{"formula": "Mg3NiAl3Ge2", "sg": "P-62m, hexagonal", "xc": "ML-DFT-PBEsol", "room-temperature resistivity [micro-ohm cm]": 17.1}
{"formula": "ThHfN2Te(001) surface", "sg": "I-4m2, tetragonal", "case": "from the bulk band edges", "xc": "ML-DFT (r2SCAN)", "valence band maximum below the vacuum level [eV]": 5.99}
{"formula": "Ta4VS8", "sg": "Cmmm, orthorhombic", "xc": "ML-DFT-PBEsol", "estimated electronic band gap [eV]": 0.00}
{"formula": "lithium metaarsenate", "sg": "R-3m, rhombohedral", "xc": "ML-hybrid DFT (HSE06)", "ε_∞": 3.32}